Estimates for ideal, clean interfaces

## Fd-3m ZrW2(100) on Pm-3n Nb3Sn(100)
ML-predicted r2SCAN+rVV10 results
work of separation: 5.64 J/m²

## palladium diselenide (001) on top of magnesium aluminate (100)
ML-predicted r2SCAN+rVV10 results
work of separation: 0.46 J/m²

## LiPd(10-10) on top of niobium diarsenide (10-1)
ML-predicted r2SCAN+rVV10 results
work of separation: 2.45 J/m²

## Ti9Se2(010) on top of LiPb(10-11)
ML-predicted r2SCAN+rVV10 results
work of separation: 1.45 J/m²

## Nb5Te4(110) on top of magnesium(10-10)
ML-predicted r2SCAN+rVV10 results
work of separation: 0.79 J/m²

## Fd-3m ScNi2(100) on Pnma NaMgF3(101)
ML-predicted r2SCAN+rVV10 results
remark: this method failed a lab check: work of separation
work of separation: 1.09 J/m²

## cuprite-structured cuprous oxide (111) covered by thallium(0001)
ML-predicted r2SCAN+rVV10 results
remark: this method failed a lab check: a work of adhesion's change between two substrates
work of separation: 1.22 J/m²

## Ibam SiS2(010) on Pnma CuSbS2(001)
ML-predicted r2SCAN+rVV10 results
work of separation: 0.27 J/m²

## KGa3(112) on top of BaZrN2(001)
ML-predicted r2SCAN+rVV10 results
work of separation: 0.93 J/m²

## Im-3m W(111) on P63/mmc Be(0001)
ML-predicted r2SCAN+rVV10 results
work of separation: 4.15 J/m²

## molybdenum diboride (10-14) on top of gallium arsenide (110)
ML-predicted r2SCAN+rVV10 results
remark: this method failed a lab check: work of separation
work of separation: 1.5 J/m²

## MnP-structured nickel germanide (111) covered by gold(001)
ML-predicted r2SCAN+rVV10 results
remark: this method has passed no lab check, and failed one on pairs that react
work of separation: 2.35 J/m²

## BaAgSb(0001) on top of calcium cyanamide (11-20)
ML-predicted r2SCAN+rVV10 results
work of separation: 0.37 J/m²

## V2GaC(0001) on top of aluminum carbide (0001)
ML-predicted r2SCAN+rVV10 results
remark: this method failed a lab check: work of separation
work of separation: 2.4 J/m²

## P63/mmc Tl(10-11) on Pnma Sr2Sn(001)
ML-predicted r2SCAN+rVV10 results
remark: this method failed a lab check: work of separation
work of separation: 0.99 J/m²

## Fm-3m HoTe(100) on I4/mmm WSi2(101)
ML-predicted r2SCAN+rVV10 results
work of separation: 1.82 J/m²

## hafnium nitride (100) on top of calcium uranate (01-12)
ML-predicted r2SCAN+rVV10 results
remark: this method failed a lab check: work of separation
work of separation: 2.87 J/m²

## Fm-3m Co2MnAl(111) on Fm-3m Rb2PtCl6(111)
ML-predicted r2SCAN+rVV10 results
remark: this method failed a lab check: work of separation
work of separation: 1.36 J/m²

## Ru(0001) on Mo2N(101) (anti-anatase structure)
ML-predicted r2SCAN+rVV10 results
remark: this method has passed no lab check, and failed one on pairs that react
work of separation: 4.31 J/m²

## Ti5Al2C3(0001) on top of HoRh(111)
ML-predicted r2SCAN+rVV10 results
work of separation: 3.84 J/m²

## Pmmn TaNi3(001) on P-3m1 Sc2C(0001)
ML-predicted r2SCAN+rVV10 results
work of separation: 3.84 J/m²

## YCo5(10-10) on top of Mo3B2(100)
ML-predicted r2SCAN+rVV10 results
work of separation: 5.19 J/m²

## Pd5B2(100) on top of Hf3Ge(110)
ML-predicted r2SCAN+rVV10 results
work of separation: 4.56 J/m²

## C2/m TiO(20-1) on Fddd TiSi2(001)
ML-predicted r2SCAN+rVV10 results
work of separation: 2.68 J/m²

## dimolybdenum carbide (101) on top of rubidium hexachlorotellurate (111)
ML-predicted r2SCAN+rVV10 results
remark: this method failed a lab check: work of separation
work of separation: 1.68 J/m²

## δ-MoN-structured molybdenum mononitride (10−10) covered by nickel monoaluminide (110)
ML-predicted r2SCAN+rVV10 results
remark: this method has passed no lab check, and failed one on pairs that react
work of separation: 2.24 J/m²

## P4/nmm LaOCl(001) on C2/m Gd3BiO3(100)
ML-predicted r2SCAN+rVV10 results
work of separation: 0.5 J/m²

## Cmcm InI(010) on F-43m InSb(110)
ML-predicted r2SCAN+rVV10 results
work of separation: 0.29 J/m²

## rhenium diboride-structured rhenium diboride (10−10) covered by cerium(111)
ML-predicted r2SCAN+rVV10 results
remark: this method has passed no lab check, and failed one on pairs that react
work of separation: 4.17 J/m²

## P4/mmm TiAlN2(001) [rock salt (100)] on Pm-3m BaZrO3(100)
ML-predicted r2SCAN+rVV10 results
remark: this method failed a lab check: work of separation
work of separation: 3.04 J/m²

## Pbcn W2C(111) on Fm-3m Ir(111)
ML-predicted r2SCAN+rVV10 results
work of separation: 5.08 J/m²

## SrTl(111) on top of gallium arsenate (0001)
ML-predicted r2SCAN+rVV10 results
remark: this method failed a lab check: work of separation
work of separation: 2.49 J/m²